Source of all values: a machine-learned model estimating the named method's output, not calculations or measurements. Some random noise has been added.

Modelling a bismuth–chromium defect pair (Bi_Zn–Cr_i) in zinc-blende ZnSe (F-43m) with ML-hybrid DFT (HSE06), one finds that the binding energy of the complex for neutral pair from neutral constituents (positive if bound) is 0.9 eV.
For a defect pair of a Cl interstitial defect and an O interstitial defect in 3C-SiC, the ML-hybrid DFT (HSE06) pair binding energy (positive if bound) for neutral defects is about 1.2 eV.
In the case of the vacancy–As complex (Va_O–As_O) in cuprite cuprous oxide, the pair binding energy (neutral defects, positive = bound) from ML-hybrid DFT (HSE06) is 0.8 eV.
Going by ML-hybrid DFT (HSE06), the binding energy of the complex (positive if bound) for neutral pair from neutral constituents for P on O's site next to interstitial Cr in ZrSiO4 (I41/amd) should be about 4.4 eV.
ML-hybrid DFT (HSE06) predicts the binding energy (positive if they attract) (between neutral defects) for a pair made of an O self-interstitial and W at an interstitial site in A-lanthanum(III) oxide to be 4.30 eV.
The entry for a ruthenium–nitrogen defect pair (Ru_i–N_i) in cubic yttria records the ML-hybrid DFT (HSE06) association energy (isolated defects minus complex) for neutral pair from neutral constituents as about 4.4 eV.
The ML-hybrid DFT (HSE06) data give the E_bind (positive = bound) for neutral pair from neutral constituents for H on As's site next to Te on As's site in zinc-blende GaAs (F-43m) as about 0.97 eV.
For reference, the ML-hybrid DFT (HSE06) binding energy of the complex for neutral defects (> 0 is attractive) for the Na-Te pair (Na_Sr–Te_O) in tetragonal strontium titanium oxide (I4/mcm) is about 1.5 eV.
Based on ML-hybrid DFT (HSE06), the pair binding energy (neutral defects, positive means attraction) for interstitial H next to interstitial vanadium in alpha-SnO (P4/nmm) is estimated at about 0.7 eV.
Checked the ML-hybrid DFT (HSE06) Eb for neutral pair from neutral constituents (> 0 is attractive) for the Li–Ru complex (Li_Al–Ruᵢ) in B3 aluminium arsenide and got 3.0 eV.
With ML-hybrid DFT (HSE06), the binding energy (positive if they attract) (between neutral defects) for a S interstitial defect paired with an Au-for-Sn substitution (S_i–Au_Sn) in tetragonal SnO is about 0.3 eV.
Method: ML-hybrid DFT (HSE06); property: binding energy (positive if they attract) (between neutral defects); structure: Se on O's site next to interstitial Al in β-Ga2O3 (C2/m); value: about -0.65 eV.
In the ML-hybrid DFT (HSE06) description of an added Al atom on top of the layer paired with a single Zn atom replacing W at nearest-neighbour distance in 1L tungsten disulfide, the binding energy (cost of moving the two defects far apart, all species neutral) is 3.3 eV.
We report the ML-hybrid DFT (HSE06) binding energy (positive if they attract) (between neutral defects) for C on Be's site next to In on Be's site in wurtzite BeO (P63mc) as 0.2 eV.
Estimated binding energy (positive if they attract) (between neutral defects) for the complex formed by interstitial vanadium and interstitial O in zinc-blende ZnS (ML-hybrid DFT (HSE06)): 4.6 eV.
As for the Pt interstitial complexed with a Be dopant on a Zr site in monoclinic zirconium dioxide, the complex binding energy for neutral defects (> 0 is attractive) with ML-hybrid DFT (HSE06) comes out at about 6.0 eV.
For the binding energy (neutral pair from neutral constituents, energy cost of separating the pair) of the Mo–Co complex (Mo_Ge–Co_i) in rutile GeO2 (P4_2/mnm), ML-hybrid DFT (HSE06) yields 1.88 eV.
